Estimated by a model fitted to DFT

Formula, Functional, Remark, Interfacial work of separation [J/m²]
P42/mnm MgF2(100) on I41/a HfGeO4(001), ML-r2SCAN+rVV10, -, 0.9
P-6m2 WC(10-11) on Pnma HfSi(110), ML-r2SCAN+rVV10, -, 3.6
YCu5(10-10) on a Gd2BiO2(001) substrate, ML-r2SCAN+rVV10, -, 2.4
TaB(010) on a Na2S(110) substrate, ML-r2SCAN+rVV10, this method failed a lab check: work of separation, 1.3
tetragonal YSi2(103) on a P(010) substrate, ML-r2SCAN+rVV10, this method failed a lab check: work of separation, 0.5
SrRuO3(010) on a Hf3AlN(001) substrate, ML-r2SCAN+rVV10, -, 4.9
SrCaSn(001) on a B(10-11) substrate, ML-r2SCAN+rVV10, -, 2.3
Li(110) on MgB-ended MgB2(10−14) (aluminium diboride structure), ML-r2SCAN+rVV10, "this method has passed no lab check, and failed one on pairs that react", 2